# Approximate values from a learned model for materials that may not exist (not first-principles results)

Q: What does ML-r²SCAN give for amorphous Si–Ta–O–N (19.2 at.% Si, 15.1 at.% Ta, 45.4 at.% O and 20.4 at.% N) (remark: a learned potential made the glass)?
A: The ΔEf is -2.24 eV atom⁻¹.

Q: What does ML-r²SCAN give for amorphous Si–Sc–Ti–O (30.6 at.% Si, 1.7 at.% Sc, 1.3 at.% Ti and 66.4 at.% O) (remark: a learned potential made the glass)?
A: The ΔEf is -2.96 eV atom⁻¹.